Machine-learning estimates, not calculations

formula  space group  system  method  remark  result
2H-WSe2  P63/mmc  Cl at a site normally held by Se with interstitial Co as its nearest neighbour  estimated HSE06  shallow levels aren't counted  location of ε(+2/+1) above the valence band edge 0.8 eV
wurtzite GaN  -  Na_Ga substitutional defect and Mn at a site normally held by Ga on neighbouring sites  surrogate HSE06  shallow levels aren't counted  transition level for +1/0 relative to the VBM 0.38 eV
4H-SiC  -  Zr on Si's site next to interstitial O  ML-HSE06  shallow levels aren't counted  ε(+1/0) referenced to the valence band edge 0.33 eV
wurtzite AlN  -  vacancy of N next to interstitial Cl  surrogate HSE06  shallow levels aren't counted  +2/+1 ionization level above the VBM 2.2 eV
baddeleyite-type HfO2  -  P on O's site next to interstitial Na  ML-HSE06  shallow levels aren't counted  energy of the 0/-2 transition above the valence band top 5.59 eV
monoclinic ZrO2  -  complex of substitutional La on the Zr sublattice and S replacing an O atom  surrogate HSE06  shallow levels aren't counted  (+1/-1) level measured from the valence band maximum 2.19 eV
alpha-quartz SiO2  P3221  I on O's site next to P on Si's site  ML-predicted HSE06  shallow levels aren't counted  position of the 0/-1 level above the VBM 7.54 eV
C  Fd-3m  vanadium (V, which isn't a vacancy) on C's site next to interstitial Na  estimated hybrid DFT (HSE06)  shallow levels aren't counted  charge-state transition level (2+/1+) referenced to the VBM 1.17 eV
β-Si3N4  P63/m  nitrogen vacancy beside a niobium atom occupying a silicon site  estimated HSE06  shallow levels aren't counted  thermodynamic charge transition level (-1/-2) from the valence band 4.39 eV